crystal, method, remark, formation energy [eV per atom]
amorphous Ni79Zr21 oxide, ML-r²SCAN+rVV10, a learned potential made the glass, -2.13
amorphous Sb11Ge13Te76, ML-r²SCAN+rVV10, a learned potential made the glass, 0.07
amorphous Ge₈Sb₁₄Te₃₃Se₄₅, ML-r²SCAN+rVV10, a learned potential made the glass, -0.05
amorphous Co78Te22, ML-DFT (r2SCAN), a learned potential made the glass, 0.14
amorphous 69PbO·27ZrO₂·4GeO₂, ML-r²SCAN+rVV10, a learned potential made the glass, -2.07
amorphous Si₀.₈₅Ca₀.₁₅O₀.₅₃₇N₀.₈₇₆, ML-r²SCAN+rVV10, a learned potential made the glass, -1.81
amorphous 86.4GeO₂·13.6Ta₂O₅, ML-r²SCAN+rVV10, a learned potential made the glass, -2.07
amorphous B₉P₉₁, ML-DFT (r2SCAN), a learned potential made the glass, -0.02
amorphous Sn16Se84, ML-r²SCAN+rVV10, a learned potential made the glass, -0.08
amorphous K18As11Si71, ML-r²SCAN+rVV10, a learned potential made the glass, -0.03
amorphous Sb51Si4Te31S14, ML-r²SCAN+rVV10, a learned potential made the glass, -0.02
amorphous Zn51Ga34Si15 oxide, ML-r²SCAN+rVV10, a learned potential made the glass, -2.00